compound  symmetry  functional  electronic contribution to the dielectric constant
Mn2FeV3(PO4)6  P1, no. 1  ML-r²SCAN+U+rVV10 and HSE06  3.5
BaAg2SiSe3Te  P1, no. 1  ML-HSE06  6.6